Neither calculated nor measured, every value below is a machine-learned model's estimate of what the named method would find. Some random noise has been added.

The short answer is that the ML-estimated DFT (r2SCAN) segregation energy (negative when the best interface site is more stable than a site inside the semiconductor) for sulfur at a site normally held by Si at the interface of Si (001) with an overlayer of PdGe (MnP type) (remark: an idealized interface) is -2.2 eV.
The dopant segregation energy (best interface site relative to the semiconductor interior, negative if the interface is preferred) obtained with ML-estimated DFT (r2SCAN) for tin at a site normally held by Si at the junction of PdTe and Si (111) (remark: an idealized interface) is -0.7 eV.
What does ML-estimated DFT (r2SCAN) give for the segregation energy (energy change on moving the dopant from inside the semiconductor to its most stable interface site) of arsenic substituting for Si at an interface site in the LaZn/Si (001) stack (remark: an idealized interface)? -1.6 eV.
The dopant segregation energy for interstitial oxygen at the Mg<sub>2</sub>La/Si (111) interface (remark: an idealized interface), according to ML-estimated DFT (r2SCAN), is -1.9 eV.
The interface segregation energy for arsenic at a site normally held by Si at the junction of TaCr<sub>2</sub> and Si (111) (remark: an idealized interface), according to ML-estimated DFT (r2SCAN), is -1.0 eV.
For reference, the ML-estimated DFT (r2SCAN) solute segregation energy (energy with the dopant at its preferred interface site less that with it in the semiconductor) for a substitutional zinc atom located at the Ge (001)/Nb boundary (remark: an idealized interface) is about -1.1 eV.
For the energy of segregation (dopant at the optimal interface site minus dopant in the semiconductor) for the Al_Si substitutional defect in the interfacial region of Nb<sub>3</sub>Rh/SiGe (110) (remark: an idealized interface), the ML-estimated DFT (r2SCAN) value is -1.1 eV.
ML-estimated DFT (r2SCAN) segregation energy (dopant energy at the best interface site minus that inside the semiconductor) for a single niobium interstitial at the plane of contact between Ti<sub>5</sub>Ge<sub>3</sub> and Ge (001) (remark: an idealized interface): -3.37 eV.
Going by ML-estimated DFT (r2SCAN), the interfacial segregation energy for the Y<sub>3</sub>Si<sub>5</sub>/Ge (001) interface with the silicon-on-Ge substitution (remark: an idealized interface) should be about 0.1 eV.
For an interface between YGe and Si (110) containing the oxygen interstitial (remark: an idealized interface), the segregation energy (negative when the best interface site is more stable than a site inside the semiconductor) expected from ML-estimated DFT (r2SCAN) is about -1.2 eV.
For a single nickel interstitial at the interface of Si (001) with an overlayer of a-Sc<sub>0.9</sub>Al<sub>0.1</sub>O<sub>1.5</sub> (remark: an idealized interface; a learned potential made the glass), the best-site segregation energy (interface minus semiconductor interior) at the ML-estimated DFT (r2SCAN) level of theory is about -0.4 eV.
The ML-estimated DFT (r2SCAN) segregation energy for an extra nitrogen atom between lattice sites at the plane of contact between Hf<sub>5</sub>Si<sub>3</sub> and SiGe (110) (remark: an idealized interface) is about -2.4 eV.
